Machine-learning estimates for known or invented materials:

Task: estimate the ML-r2SCAN result for DyZn3InNi [C222].
Answer: average sound velocity 2.44 km s⁻¹

Q: What does ML-r2SCAN give for InYTeO6 [P-31c, #163]?
A: The average sound velocity is 3.82 km s⁻¹.

Q: What does ML-r2SCAN+rVV10 give for La5GaSe4 [Pm-3m]?
A: The average sound velocity is 2.76 km s⁻¹.

Q: What does ML-r2SCAN+U give for CoSrO3 [C2/c, #15]?
A: The average sound velocity is 3.09 km s⁻¹.

Task: estimate the ML-r2SCAN result for NpSn2F8 [C2/m].
Answer: average sound velocity 1.79 km s⁻¹

Task: estimate the ML-r2SCAN+rVV10 result for ScAgBaTe3 [P21/m, #11].
Answer: average sound velocity 2.05 km s⁻¹

Q: What does ML-r2SCAN give for Al3CoY3 [Imm2, #44]?
A: The average sound velocity is 3.39 km s⁻¹.

Q: What does ML-r2SCAN give for Cu8FeAlSr4Si6 [P42/mmc, #131]?
A: The average sound velocity is 3.39 km s⁻¹.

Q: What does ML-r2SCAN give for Al3Ir2RhZr3 [P-62m, #189]?
A: The average sound velocity is 2.80 km s⁻¹.

Task: estimate the ML-r2SCAN result for AgCo4Hf [F-43m, #216].
Answer: average sound velocity 2.43 km s⁻¹

Task: estimate the ML-r2SCAN result for ordered Hf0.5Zr4.5Ga [P4/mmm, #123].
Answer: average sound velocity 2.85 km s⁻¹

Q: What does ML-r2SCAN give for TiSnLa2S5 [Cmc21, #36]?
A: The average sound velocity is 2.73 km s⁻¹.

Q: What does ML-r2SCAN give for Al2Ti9TaHf3 [R-3m, #166]?
A: The average sound velocity is 2.82 km s⁻¹.

Task: estimate the ML-r2SCAN result for InRhLa [P-62m, #189].
Answer: average sound velocity 1.98 km s⁻¹

Q: What does ML-r2SCAN give for ZnMg2La [F-43m, #216]?
A: The average sound velocity is 2.84 km s⁻¹.

Q: What does ML-r2SCAN give for Sn3RuSc4 [P4/mmm, #123]?
A: The average sound velocity is 2.58 km s⁻¹.